Estimates for ideal, clean interfaces

| compound | method | remark | work of separation W_sep [J/m^2] |
|---|---|---|---|
| Fm-3m Th(100) on P63mc ZnO(10-10) | estimated r2SCAN+rVV10 | this method failed a lab check: work of separation | 2.23 |
| Pmn21 Cu2ZnSiS4(010) on R-3m Bi2Te2S(0001) | estimated r2SCAN+rVV10 | - | 0.3 |